Crystal  Symmetry  Functional  Hole Fröhlich coupling constant
AgK3O  Pm-3m  ML-r²SCAN+rVV10 and r²SCAN  4.2
Fr3Ga3CoH9Au3  Cc  ML-DFT-r2SCAN  3.5
Ga2Ca3Si3O12  Cm  ML-DFT-r2SCAN  7.7
Zr4O5N2  I4cm  ML-DFT-r2SCAN  2.45
ThCsKF6  P-3  ML-DFT-r2SCAN  21.5
Ag3RbS2  C2/m  ML-DFT-r2SCAN  2.41
InSr2O3F  P4/nmm  ML-DFT-r2SCAN  5.2
TeO3  R3m  ML-DFT-r2SCAN  4.6